Surrogate-model predictions

Within estimated r2SCAN+rVV10, a film of hexagonal YSi₂(101̄1) on Zr₃Si(110) is found to have a work of separation of 3.24 J/m².